# ML estimates for materials that may not exist

ML-r²SCAN+rVV10 predicts that SrBi2Ta2O9(100)/SiO2(001) (I-42d) (remark: this method failed a lab check) has an interface separation energy of 2.52 J/m2.
ML-r²SCAN+rVV10 predicts that NbB(001)/SrZnO2(100), lattice match 2 (remark: this method failed a lab check) has an interface separation energy of 1.99 J/m2.
ML-r²SCAN+rVV10 gives Ca3WO6(010)/MoSe2(0001) (remark: this method failed a lab check) an interface separation energy of 0.38 J/m2.
ML-r²SCAN+rVV10 predicts that TlI(111)/CuGaS2(101) (remark: this method failed a lab check) has an interface separation energy of 0.47 J/m2.
ML-r²SCAN+rVV10 predicts that P63/mmc PtSn(10-10) on P63/mmc Ta2GaC(0001) (remark: this method failed a lab check) has an interface separation energy of 3.31 J/m2.
ML-r²SCAN+rVV10 predicts that RbHoSe2(10-14)/SrSnO3(001), lattice match 2 (remark: this method failed a lab check) has an interface separation energy of 0.95 J/m2.
ML-r²SCAN+rVV10 gives Zr(0001)/Fe(110) (remark: this method failed a lab check) an interface separation energy of 4.44 J/m2.
ML-r²SCAN+rVV10 predicts that Pnma Ni2Si(100) on Pm-3m SrTiO3(100) (remark: this method failed a lab check) has an interface separation energy of 1.99 J/m2.
ML-r²SCAN+rVV10 predicts that V2GaC(0001)/body-centered cubic W(110), lattice match 2 (remark: this method failed a lab check) has an interface separation energy of 6.03 J/m2.
ML-r²SCAN+rVV10 gives Sn(100)/TlBiTe2(0001) (remark: this method failed a lab check) an interface separation energy of 0.42 J/m2.
ML-r²SCAN+rVV10 predicts that Pm-3m Ti3InN(111) on P4/mbm Nb3Si2(110) (remark: this method failed a lab check) has an interface separation energy of 4.42 J/m2.
ML-r²SCAN+rVV10 predicts that P-6m2 WN(10-12) on F-43m ZnTe(110) (remark: this method failed a lab check) has an interface separation energy of 1.93 J/m2.
ML-r²SCAN+rVV10 predicts that Nb3Sn(100)/Ge(110) (remark: this method failed a lab check) has an interface separation energy of 3.01 J/m2.
ML-r²SCAN+rVV10 predicts that P63/mmc C(0001) on Cmcm Pd3S(001) (remark: this method failed a lab check) has an interface separation energy of 0.67 J/m2.
ML-r²SCAN+rVV10 predicts that DyNiSb(110)/GaP(110) (remark: this method failed a lab check) has an interface separation energy of 1.47 J/m2.
ML-r²SCAN+rVV10 predicts that P4/nmm NdSF(001) on R-3m Sb2Te3(0001) (remark: this method failed a lab check) has an interface separation energy of 0.30 J/m2.